Formula; Space group; Theory; Clamped-ion dielectric permittivity ε(∞)
lithium technetium fluoride (LiTcF₆); R3̄, #148; ML-HSE06; 2.47